# Approximate values from a learned model (not simulated directly)

We ran ML-HSE06 hybrid DFT on interstitial Br in Rb2SeBr6 (P4/mnc) (remark: further charges may be stable) and found that its ε(0/-) − Ev is 1.77 eV.
We ran ML-r²SCAN+rVV10 with HSE06 band edges on Li incorporated on the Zn sublattice (LiZn) in cubic ordered Cd0.875Zn0.125Te (F-43m) (remark: further charges may be stable) and found that its ε(0/-) − Ev is 0.06 eV.
When Mg incorporated on the Y sublattice (MgY) in monoclinic Ba2Y2O5 (C2/m) is calculated with ML-r²SCAN with HSE06 band edges (remark: further charges may be stable), the ε(0/-) − Ev is 1.13 eV.
We ran ML-r²SCAN+rVV10 with HSE06 band edges on Be vacancy in AgBeInGaS4 (I-4) (remark: further charges may be stable) and found that its ε(0/-) − Ev is 0.38 eV.
When La on Ca's site in Ca3Zn3Te2O12 (Ia-3d) is calculated with ML-HSE06 hybrid DFT (remark: further charges may be stable), the ε(0/-) − Ev is 4.21 eV.
We ran ML-r²SCAN with HSE06 band edges on Ag on the Ca site (AgCa) in trigonal Na3Ca2AgO4 (P-3m1) (remark: further charges may be stable) and found that its ε(0/-) − Ev is 1.51 eV.
When an Ag vacancy defect (VAg) in monoclinic CaAgCeSe3 (P21/m) is calculated with ML-HSE06 hybrid DFT (remark: further charges may be stable), the ε(0/-) − Ev is 0.18 eV.
When Li on Ca's site in CaSc2TiO6 (R3) is calculated with ML-r²SCAN with HSE06 band edges (remark: further charges may be stable), the ε(0/-) − Ev is 1.04 eV.
We ran ML-r²SCAN with HSE06 band edges on V on Mg's site in Mg2PN3 (Cmc21) (remark: further charges may be stable) and found that its ε(0/-) − Ev is 4.22 eV.
We ran ML-PBE0 on Y incorporated on the Al sublattice (YAl) in hexagonal AlN (P63mc) (remark: further charges may be stable) and found that its ε(0/-) − Ev is 6.14 eV.
We ran ML-r²SCAN with HSE06 band edges on As incorporated on the S sublattice (AsS) in monoclinic KCuMgS2 (P2/c) (remark: further charges may be stable) and found that its ε(0/-) − Ev is 1.43 eV.
When Sc incorporated on the Zr sublattice (ScZr) in orthorhombic CuInZrSe3 (Cmcm) is calculated with ML-HSE06 hybrid DFT (remark: further charges may be stable), the ε(0/-) − Ev is 0.00 eV.
We ran ML-r²SCAN with HSE06 band edges on an Ag vacancy defect (VAg) in orthorhombic Ag2TiGeS4 (Pmn21) (remark: further charges may be stable) and found that its ε(0/-) − Ev is 0.07 eV.
We ran ML-HSE06 hybrid DFT on vanadium incorporated on the Pb sublattice in rhombohedral Li8PbO6 (R-3) (remark: further charges may be stable) and found that its ε(0/-) − Ev is 3.14 eV.
When Al incorporated on the Ge sublattice (AlGe) in monoclinic BaGeO3 (C2/c) is calculated with ML-r²SCAN with HSE06 band edges (remark: further charges may be stable), the ε(0/-) − Ev is 1.54 eV.
We ran ML-HSE06 hybrid DFT on N on O's site in Ra3Ca3Mo2O10 (P-3m1) (remark: further charges may be stable) and found that its ε(0/-) − Ev is 0.84 eV.